Output of a DFT surrogate for known or invented materials (not simulated directly):

When a dilute solid solution of iridium in Zr (zirconium) [P6/mmm, #191] is calculated with ML-r2SCAN meta-GGA, the heat of solution from its element is -0.76 eV.